A fitted model's guesses for known or invented materials

amorphous SiO2/HfO2 with an oxide layer of 75% Ta and 25% Hg by ML-r2SCAN (remark: a learned potential made the glass; this method failed a lab check; the HfO2 is largely crystalline) -> threshold voltage shift -0.52 V
a-SiO₂/a-HfO₂ interface with Ac–Ti oxide interlayer (cation ratio 50:50) by ML-r2SCAN (remark: a learned potential made the glass; this method failed a lab check; the HfO2 is largely crystalline) -> threshold voltage shift -0.38 V
a-SiO₂/a-HfO₂ interface with Al–Pb oxide interlayer (cation ratio 75:25) by ML-r2SCAN (remark: a learned potential made the glass; this method failed a lab check; the HfO2 is largely crystalline) -> threshold voltage shift -0.21 V
amorphous SiO2/HfO2 with an oxide layer of 50% Pm and 50% In by ML-r2SCAN (remark: a learned potential made the glass; this method failed a lab check; the HfO2 is largely crystalline) -> threshold voltage shift -0.36 V
a-SiO₂/a-HfO₂ interface with C–Ga oxide interlayer (cation ratio 75:25) by ML-r2SCAN (remark: a learned potential made the glass; this method failed a lab check; the HfO2 is largely crystalline) -> threshold voltage shift -0.37 V
a-SiO₂/a-HfO₂ interface with Gd–Ti oxide interlayer (cation ratio 75:25) by ML-r2SCAN (remark: a learned potential made the glass; this method failed a lab check; the HfO2 is largely crystalline) -> threshold voltage shift -0.32 V
a-SiO₂/a-HfO₂ interface with V–W oxide interlayer (cation ratio 50:50) by ML-r2SCAN (remark: a learned potential made the glass; this method failed a lab check; the HfO2 is largely crystalline) -> threshold voltage shift -0.22 V
a-SiO₂/a-HfO₂ interface with Bi–Th oxide interlayer (cation ratio 50:50) by ML-r2SCAN (remark: a learned potential made the glass; this method failed a lab check; the HfO2 is largely crystalline) -> threshold voltage shift -0.56 V
a-SiO₂/a-HfO₂ interface with Ba–Be oxide interlayer (cation ratio 75:25) by ML-r2SCAN (remark: a learned potential made the glass; this method failed a lab check; the HfO2 is largely crystalline) -> threshold voltage shift -1.16 V
a-SiO₂/a-HfO₂ interface with Ag–Mg oxide interlayer (cation ratio 50:50) by ML-r2SCAN (remark: a learned potential made the glass; this method failed a lab check; the HfO2 is largely crystalline) -> threshold voltage shift -0.79 V
a-SiO₂/a-HfO₂ interface with Al–Ta oxide interlayer (cation ratio 75:25) by ML-r2SCAN (remark: a learned potential made the glass; this method failed a lab check; the HfO2 is largely crystalline) -> threshold voltage shift 0.15 V
a-SiO₂/a-HfO₂ interface with Ba–Sc oxide interlayer (cation ratio 50:50) by ML-r2SCAN (remark: a learned potential made the glass; this method failed a lab check; the HfO2 is largely crystalline) -> threshold voltage shift -0.87 V